Predictions of a model fitted to DFT for real and hypothetical materials.

Calculations on Ba$_{6}$NiRh (R-3) with ML-r²SCAN yield a predicted band gap of 0.00 eV.
With ML-r²SCAN, we obtain for CaSi$_{2}$GeO$_{7}$ (R-3m) a predicted band gap of 5.02 eV.